These calculated values have been blurred a little, so none is exact

When a Ga vacancy defect neighboring N replacing O in monoclinic Ga$_2$O$_3$ is calculated with approximate HSE06 (remark: N_O–v_Ga(+1) can rearrange into a lower defect; N_O–v_Ga can rearrange into a lower defect; v_Ga(+1) can rearrange into a lower defect; the host may rearrange around v_Ga(+1); v_Ga can rearrange into a lower defect), the binding energy E$_b$ (N$_{O}^{0}$ + Vac$_{Ga}^{+}$ → (N$_{O}$-Vac$_{Ga}$)$^{+}$, positive if bound) is 4.89 eV.

We ran approximate HSE06 on interstitial C neighboring Mg on a lattice site in diamond (C) (remark: Mg_C–C_i(+2) has rearranged away from the named sites; Mg_C–C_i(+1) has rearranged away from the named sites) and found that its (2+/+) double donor level below the conduction band is 2.82 eV.